{"formula": "Pm-3m Ti3AlC(100) on Pmc21 AlInN2(100) [wurtzite (11-20)]", "xc": "ML-r2SCAN+rVV10 with HSE06 band edges", "remark": "this method failed a lab check", "electron barrier [eV]": 0.26}